Learned estimates of DFT results for real and hypothetical materials (not calculations).

Ti7MnCr2Co14Ge8 (space group P21) by ML-r²SCAN → G-modulus 109 GPa